Properties predicted by machine learning for known or invented materials (not simulated directly)

According to ML-r2SCAN, monoclinic La<sub>2</sub>Y<sub>3</sub>Ir<sub>2</sub> in C2/m, No. 12 has a formation energy from the elements of -0.62 eV atom⁻¹.
At the ML-r2SCAN level, monoclinic La<sub>2</sub>MgHfO<sub>6</sub> in P2<sub>1</sub>/c, No. 14 shows an ε(0) of 26.3.
At the ML-r2SCAN level, CaLa7Bi7TeO32 in P1 shows a G of 48.2 GPa.
According to ML-HSE06 + spin-orbit coupling, the In<sub>0.25</sub>Ga<sub>0.75</sub>As<sub>0.0625</sub>Sb<sub>0.9375</sub>/In<sub>0.5</sub>Ga<sub>0.5</sub>As<sub>0.3125</sub>Sb<sub>0.6875</sub> heterojunction grown on InAs(001) (remark: this method failed a lab check) has a band offset CBM(In<sub>0.5</sub>Ga<sub>0.5</sub>As<sub>0.3125</sub>Sb<sub>0.6875</sub>) − CBM(In<sub>0.25</sub>Ga<sub>0.75</sub>As<sub>0.0625</sub>Sb<sub>0.9375</sub>) of -0.25 eV.
At the ML-r2SCAN level, a dilute solid solution of ruthenium in Pt (platinum) shows a heat of solution ΔH<sub>sol</sub> from the pure element of -0.08 eV.
At the ML-r2SCAN level, the (100) surface of PtBeSi in Pnma shows a surface energy σ of 1.07 J m⁻².
At the ML-r²SCAN with HSE06 band edges level, the N-terminated diamond(111)/ErZn<sub>12</sub> interface (remark: this method failed a lab check; 4f levels left out) shows an n-SBH of 0.73 eV.
According to ML-r²SCAN+rVV10, amorphous Si86La14 oxynitride with 50% N (remark: a learned potential made the glass) has a mass per unit volume of 3.42 g/cm³.
At the ML-r2SCAN level, the (02-27) rhombohedral Sr<sub>3</sub>Eu<sub>4</sub>O<sub>9</sub> surface in R32, No. 155 shows an ionization potential of 3.50 eV.
According to ML-HSE06 + spin-orbit coupling, Al0.1875Ga0.8125As/MgS on GaAs(001) (remark: this method failed a lab check) has a band offset VBM(Al<sub>0.1875</sub>Ga<sub>0.8125</sub>As) − VBM(MgS) of 2.46 eV.
According to ML-r2SCAN, tetragonal SrNiIrSn<sub>2</sub> in P4/nmm, No. 129 has a G of 35.8 GPa.
At the ML-r2SCAN level, tetragonal Mn<sub>2</sub>ZnPd<sub>2</sub>S<sub>4</sub>O<sub>2</sub> in I-4m2, No. 119 shows a G of 20.7 GPa.
According to ML-r²SCAN+rVV10, monolayer InSe on Ta2Se has a work per unit area to rigidly separate the interface of 0.30 J m⁻².
According to ML-r²SCAN+rVV10, the (1-10) triclinic Li<sub>10</sub>ZnP<sub>4</sub>S<sub>16</sub> surface in P1, No. 1 (from the bulk band edges) has an ionization potential of 6.06 eV.
According to ML-r²SCAN with HSE06 band edges, N<sub>S</sub> in tetragonal Zn<sub>3</sub>BeS<sub>4</sub> in I-42m, No. 121 (defect formation energy minimized over growth conditions) (remark: further charges may be stable) has an E<sub>form</sub> (E<sub>F</sub> at midgap) of 1.69 eV.
According to ML-r2SCAN, amorphous In<sub>40</sub>As<sub>48</sub>S<sub>12</sub> (remark: a learned potential made the glass) has a total dielectric constant (electronic + ionic) of 21.4.